ML estimates for known or invented materials.

At the ML-RPBE level, the (100) surface of YN (Fm-3m, No. 225) shows an energy of adsorption of CO (GGA-RPBE) of -0.8 eV.

At the ML-RPBE level, the (100) surface of CsInSb4 (I-4m2, No. 119) shows a N adsorption energy (RPBE) of 1.5 eV.

At the ML model of the study of adsorption in HSE06 (starting from r2SCAN's structures) level, the (001) surface of Tb2Fe2C3 (C2/m, No. 12) shows an E_ads(O) from HSE06 of -1.7 eV.

According to ML-RPBE, the (0001) surface of Sr2RhP (R3m, No. 160) has an energy of adsorption of OH (GGA-RPBE) of -2.0 eV.

At the ML-RPBE level, the (310) surface of La2Rh3 (Cmce, No. 64) shows a H adsorption energy (RPBE) of -0.6 eV.

At the ML-r2SCAN level, the (011) surface of CaTiO3 (Imma, No. 74) shows a DFT-r2SCAN adsorption energy of atomic hydrogen of 0.1 eV.

According to ML-r2SCAN, the (001) surface of LaAg2Y2 (P4/nmm, No. 129) has a *OH adsorption energy ΔE from r2SCAN of -2.6 eV.

At the ML-RPBE level, the (111) surface of Pd6CuTe (Fm-3m, No. 225) shows an energy of adsorption of OH (GGA-RPBE) of 0.7 eV.

According to an ML model of the study of adsorption in HSE06+D4 (starting from r2SCAN's structures), the (102) surface of Mg3Ir4Ga (I4/mmm) has an E_ads of CO (HSE06+D4) of -2.9 eV.

According to ML-r2SCAN, the (001) surface of SrIn6Si2B9 (C2, No. 5) has a DFT-r2SCAN adsorption energy of atomic hydrogen of -0.1 eV.

At the ML-RPBE level, the (001) surface of Y5Pd5S3 (P2_1, No. 4) shows an energy of adsorption of OH (GGA-RPBE) of -1.6 eV.

At the ML-RPBE level, the (100) surface of Rh2GaAs (P2_1/c, No. 14) shows a H adsorption energy (RPBE) of -0.1 eV.

At the ML-RPBE level, the (110) surface of FeNbO4 (Cmmm, No. 65) shows a H adsorption energy (RPBE) of -0.2 eV.

At the ML model of the study of adsorption in HSE06 (starting from r2SCAN+rVV10's structures) level, the (001) surface of Mg2PtAg (P4/mmm, No. 123) shows an E_ads(H) from HSE06 of -0.2 eV.

According to ML-RPBE, the (116) surface of WCo2 (I4_1/amd, No. 141) has an energy of adsorption of CO (GGA-RPBE) of -1.8 eV.

At the ML model of the study of adsorption in HSE06 (starting from r2SCAN's structures) level, the (112) surface of Ga2Co7B5 (I4mm, No. 107) shows an E_ads(H) from HSE06 of -0.7 eV.

According to an ML model of the study of adsorption in HSE06 (starting from r2SCAN+rVV10's structures), the (010) surface of Fe13Cu2Si4 (Cmcm, No. 63) has an E_ads(H) from HSE06 of -0.4 eV.

At the ML-r2SCAN level, the (001) surface of La2YTeAu2 (P-4m2, No. 115) shows a *OH adsorption energy ΔE from r2SCAN of -2.1 eV.

At the ML-RPBE level, the (01-1) surface of NaSrP3O9 (P-1, No. 2) shows a H adsorption energy (RPBE) of 1.6 eV.

According to ML-r2SCAN, the (123) surface of NpPd2Cu6Au4 (Immm, No. 71) has a *NH3 adsorption energy ΔE from r2SCAN of -1.0 eV.

According to ML-RPBE, the (10-1) surface of Ti2CoGa (P2_1/m, No. 11) has a H adsorption energy (RPBE) of -0.7 eV.

According to ML-r2SCAN, the (001) surface of Rh2Cu (I4/mmm, No. 139) has a DFT-r2SCAN adsorption energy of atomic fluorine of -0.4 eV.

According to ML-RPBE, the (001) surface of Au2NbPd (P4/mmm, No. 123) has a H adsorption energy (RPBE) of 0.1 eV.

At the ML-r2SCAN level, the (10-12) surface of Zn2Co3Ga (P6_3/mmc, No. 194) shows a DFT-r2SCAN adsorption energy of atomic hydrogen of -0.6 eV.

According to ML-RPBE, the (103) surface of TiLa3Te2 (Immm, No. 71) has a H adsorption energy (RPBE) of -0.7 eV.

According to an ML model of the study of adsorption in HSE06 (starting from r2SCAN's structures), the (310) surface of Ti2AlAg9 (Pm-3m, No. 221) has an E_ads(O) from HSE06 of -1.6 eV.

At the ML-r2SCAN level, the (100) surface of Ag5Au4Zn2 (P2/m) shows a DFT-r2SCAN adsorption energy of atomic fluorine of -0.5 eV.

According to an ML model of the study of adsorption in HSE06 (starting from r2SCAN's structures), the (301) surface of LaMn4P12 (Im-3, No. 204) has an E_ads(S) from HSE06 of -0.9 eV.

According to ML-RPBE, the (311) surface of TiRhZnIn (F-43m) has a S adsorption energy (RPBE) of -2.1 eV.

According to ML-RPBE, the (01-12) surface of CaP3NOF18 (P3, No. 143) has a C adsorption energy (RPBE) of 4.6 eV.

According to ML-r2SCAN, the (210) surface of Mg4RhAu6Ga6 (Im-3m, No. 229) has a *OH adsorption energy ΔE from r2SCAN of -1.1 eV.

According to ML-r2SCAN, the (001) surface of Pd5AuRh4 (P4/mmm, No. 123) has a *H2O adsorption energy ΔE from r2SCAN of -0.3 eV.